Estimates from a network trained on simulations for real and hypothetical materials

[ML-r²SCAN+rVV10 with HSE06 band edges] Ce(001)–LaOCl(001) (matlockite structure) interface: electron barrier = 0.8 eV
[ML-HSE] amorphous Si95Sc5 oxide (remark: a learned potential made the glass): predicted gap with tail states = 6.3 eV
[ML-r²SCAN] CaHfZrBeN4 [Pnma]: mean lattice thermal conductivity with one isotope of each element at 300 K by the Boltzmann equation in r2SCAN = 7 W/(m K)
[ML-r²SCAN] CoPdGe2 [Pmc21]: energy of formation = -0.2 eV/atom